Approximate values from a learned model for real and hypothetical materials (not simulated directly).

[ML-DFT-r2SCAN] Ge-doped Cu at 500 K: grain boundary segregation free energy = -0.39 eV
[ML-DFT-r2SCAN] B-doped Ni at 900 K: grain boundary segregation free energy = -1.58 eV
[ML-DFT-r2SCAN] Nb-doped W at 900 K: grain boundary segregation free energy = -0.29 eV
[ML-DFT-r2SCAN] Sr in Mo at 600 K: grain boundary segregation free energy = -2.24 eV
[ML-DFT-r2SCAN] O-doped Al at 400 K: grain boundary segregation free energy = -0.37 eV
[ML-DFT-r2SCAN] Ba-doped Ta at 550 K: grain boundary segregation free energy = -1.70 eV
[ML-DFT-r2SCAN] Hg-doped Al at 650 K: grain boundary segregation free energy = -0.43 eV
[ML-DFT-r2SCAN] Be in Al at 500 K: grain boundary segregation free energy = -0.38 eV